These calculated values have been blurred a little, so none is exact

According to approximate r2SCAN, vacancy-mediated gallium diffusion in ZnO [P63mc] (wurtzite, on Zn's site, paired with a vacancy of Zn, charge -1) has a kinetic barrier to long-range diffusion (within the (0 0 1) plane) of 1.4 eV.

According to approximate r2SCAN, the +2 state of mobile interstitial Cr in Si3N4 (β-phase, unpaired electrons: 4) has a migration barrier (along [0 0 1]) of 0.51 eV.

According to approximate HSE06, N on Si moving with a neighbouring V_Si carrying total charge -1 in Si (diamond-cubic, unpaired electrons: 2) has a migration energy (in all three dimensions) of 2.92 eV.

According to approximate r2SCAN, W in interstitial configuration in the +2 charge state in AlN (wurtzite, unpaired electrons: 2) has a rate-limiting migration barrier (within the (0 0 1) plane) of 2.05 eV.

According to approximate r2SCAN, migration of interstitial Ag in BN [F-43m] (zinc-blende, charge 0, unpaired electrons: 1) has a migration energy (in all three dimensions) of 2.72 eV.

At the approximate r2SCAN level, the H interstitial carrying total charge +1 in SrTiO3 [I4/mcm] (tetragonal) shows an activation energy for migration (in all three dimensions) of 0.04 eV.

At the approximate HSE06 level, interstitially diffusing Ta [+1] in BAs (zinc-blende) shows a migration barrier (in all three dimensions) of 2.82 eV.

At the approximate HSE06 level, Sb in interstitial configuration [0] in bulk 2H-WS2 (unpaired electrons: 1) (remark: r2SCAN's barrier changed by -0.34 eV from the smaller supercell to the larger, so it may not be converged in the cell's size) shows a migration barrier (within the (0 0 1) plane) of 1.06 eV.

According to approximate HSE06, vacancy-assisted C on O sites (with V_O) [0] in anatase TiO2 has an activation energy for migration (along [0 1 0]) of 2.08 eV.

At the approximate HSE06 level, interstitially diffusing Cl [-1] in rock-salt MgO shows an energy barrier for diffusion (excluding formation) (in all three dimensions) of 0.53 eV.

According to approximate r2SCAN, the B interstitial, q = +3 in Y2O3 [Ia-3] (bixbyite) has a migration energy (in all three dimensions) of 2.35 eV.

At the approximate HSE06 level, phosphorus migration by the interstitial mechanism in HfO2 [P21/c] (monoclinic, charge -1) shows an activation energy for migration (within the (1 0 0) plane) of 1.57 eV.